# A fitted model's guesses for real and hypothetical materials

Calculations on monoclinic Cs3GaB4O9 [P2_1/m] with ML-r2SCAN (remark: without LO-TO splitting) yield a highest phonon wavenumber at q = 0 (without LO–TO splitting) of 1497 cm-1. Calculations on rhombohedral PbPoS3 [R3c] with ML-r2SCAN+rVV10 (remark: without LO-TO splitting) yield a highest phonon wavenumber at q = 0 (without LO–TO splitting) of 313 cm-1. Calculations on monoclinic AsOF3 [Pc] with ML-r2SCAN+rVV10 (remark: without LO-TO splitting) yield a highest phonon wavenumber at q = 0 (without LO–TO splitting) of 953 cm-1. Calculations on orthorhombic Na4VO4(OH) [Pnma] with ML-r2SCAN (remark: without LO-TO splitting) yield a highest phonon wavenumber at q = 0 (without LO–TO splitting) of 3471 cm-1. Calculations on monoclinic Sr4SeS3 [C2/m] with ML-r2SCAN+rVV10 (remark: without LO-TO splitting) yield a highest phonon wavenumber at q = 0 (without LO–TO splitting) of 238 cm-1. With ML-r2SCAN+U, we obtain for orthorhombic ZnPO5 [P2_12_12_1] (remark: without LO-TO splitting) a highest phonon wavenumber at q = 0 (without LO–TO splitting) of 1278 cm-1. Calculations on monoclinic C14H15NO7 [P2_1] with ML-r2SCAN (remark: without LO-TO splitting) yield a highest phonon wavenumber at q = 0 (without LO–TO splitting) of 3371 cm-1. Calculations on tetragonal NiInNbO6 [P4_2nm] with ML-r2SCAN+U (remark: without LO-TO splitting) yield a highest phonon wavenumber at q = 0 (without LO–TO splitting) of 806 cm-1.